Task: estimate the ML-r2SCAN+U and HSE06 result for FeAlVO$_{5}$ (#15).
Answer: static k value 35.9

Task: estimate the ML-r²SCAN result for La2Ag2Se2TeS (P4mm).
Answer: static k value 20.4

Q: What does ML-r2SCAN and r2SCAN+rVV10 give for Mg2AlGa3Te8 (R32)?
A: The static k value is 10.8.

Task: estimate the ML-r²SCAN result for MgBe2Se3 (Cc).
Answer: static k value 7.7

Task: estimate the ML-r²SCAN result for Ba2La6Cr3Te2O24 (P1).
Answer: static k value 19.8

Q: What does ML-r²SCAN give for Hf$_{2}$Os$_{4}$InSb (#123)?
A: The static k value is 41.7.

Task: estimate the ML-r²SCAN result for Gd$_{2}$CF$_{2}$ (#164).
Answer: static k value 34.2

Q: What does ML-HSEsol give for SrPbHf$_{2}$Se$_{2}$S$_{4}$ (#31)?
A: The static k value is 47.4.

Q: What does ML-r2SCAN+U and HSE06 give for Ra2GdMoO6 (C2/m)?
A: The static k value is 37.4.

Q: What does ML-r2SCAN and r2SCAN+rVV10 give for Dy$_{2}$BePdSe$_{6}$ (#146)?
A: The static k value is 21.8.

Q: What does ML-r2SCAN+U and HSE06 give for LuFeH$_{5}$ (#63)?
A: The static k value is 15.5.

Task: estimate the ML-r2SCAN+U, with HSE06's ε∞ result for Ag$_{3}$NiNbO$_{5}$ (#13).
Answer: static k value 15.1

Task: estimate the ML-r²SCAN result for Sr$_{3}$P$_{14}$ (#14).
Answer: static k value 13.4

Task: estimate the ML-r²SCAN result for NaLi3TlB3S8 (I-42d).
Answer: static k value 10.0

Task: estimate the ML-r²SCAN result for Na$_{4}$AlSi$_{7}$ON$_{11}$ (#1).
Answer: static k value 8.7

Task: estimate the ML-r²SCAN result for C12H11ClO4S (P-1).
Answer: static k value 3.91